{"formula": "Li4BSbO6", "sg": "C2", "xc": "ML-r²SCAN shifted to the HSE06 gap", "estimated offset of the absorption onset above the band gap [eV]": 0.346}